Predictions of a model fitted to DFT.

## CoAl(110)/Ti₂N(101)
ML-r2SCAN+rVV10 results
remark: this method failed a lab check
interface separation energy: 3.06 J m-2

## amorphous As₁₆Sb₃₂Te₅₂ (at.%)
ML-r2SCAN+rVV10 results
remark: a learned potential made the glass
density (d): 5.76 g/cm³

## tetragonal AlInP₂(112) [zincblende (110)] on a tetragonal Ga₂AsP(001) [zincblende (100)] substrate
ML-r2SCAN+rVV10 with HSE06 band edges results
valence band offset ΔEv (positive if lower in Ga₂AsP): -0.47 eV

## AgNbO₃/PbHfₓTi₁₋ₓO₃ (x = 0.25) grown on LaAlO₃(001)
an ML model of a dielectric-dependent hybrid + SOC results
remark: this method failed a lab check
valence band offset ΔEv (positive if lower in PbHf₀.₂₅Ti₀.₇₅O₃): -0.15 eV

## Sn3O2 (P2/m)
ML-r2SCAN+rVV10 results
shear modulus: 22.6 GPa

## PdHgCs₂F₆ (I4/mmm), at a temperature of 300 K
ML-r2SCAN results
isotopically pure κph: 0.87 W/m·K

## C2/m As2Te3(100) on F-43m ZnS(100)
ML-r2SCAN+rVV10 with HSE06 band edges results
valence band offset ΔEv (positive if lower in ZnS): 0.58 eV

## Rb4AlNi2Hg14 (P21/m)
ML-r2SCAN results
bulk elastic modulus: 23.4 GPa

## film of cubic K₂O(111) on cubic TbNiSb(110)
ML-r2SCAN+rVV10 results
remark: this method failed a lab check
work of separation per unit area: 0.56 J m-2

## BePrCsTe₃ (Cmcm)
ML-r2SCAN and r2SCAN+rVV10 results
low-frequency dielectric constant: 11.4

## In₂PdSiSe₆ (011̄1) surface (P3₁), from the bulk band edges
ML-HSE06 results
ionisation energy: 6.24 eV

## crystalline NbYC₂ gate on a-HfO₂
ML-r2SCAN results
remark: a learned potential made the glass; this method failed a lab check
effective metal work function: 3.91 eV

## TiAlBaN₃ (132) surface (Cmcm)
ML-r2SCAN results
ionisation energy: 3.47 eV

## AlCuTeSe (P222₁)
ML-r2SCAN+rVV10 results
bulk elastic modulus: 66 GPa

## Sn₅CaSeO₁₃ (P2/m)
ML-HSE06 with spin-orbit coupling where it matters, over all directions results
electron band mass: 0.43 m_e

## GaZn₃Al₃MgCa₂N₈ (P1̄)
ML-r2SCAN results
estimated E_gap: 2.52 eV

## Ta₃Ba₂B₁₄ (Fm3̄m)
ML-r2SCAN+rVV10 results
mean linear CTE at 300 K: 5.5 ppm/°C

## C₈H₁₂I₂O₄ (P2₁/c), point defect Cl(O)
ML-HSE06 results
remark: further charges may be stable
charge-state transition level (+/0) referenced to the VBM: 2.02 eV

## AgMg3Se4 (Pm-3m)
ML-r2SCAN results
shear modulus: 38.8 GPa

## Ir₂Si contact on GaAs(001)
ML-r2SCAN results
interfacial energy per unit area (γ_int): 1.02 J m-2

## Ta₃Sr₂KO₁₀ (P4/mmm)
ML-HSE06 results
estimated E_gap: 3.50 eV

## NaCa₂O₂Cl (R3̄m)
ML-HSE06 results
estimated E_gap: 5.46 eV

## CdLiNaGeTe₄ (100) surface (I4̄)
ML-r2SCAN+rVV10 results
specific surface energy: 0.38 J m-2

## amorphous Ge44Mo36Cr15Si5 oxide
ML-r2SCAN results
remark: a learned potential made the glass
ε(0): 8.0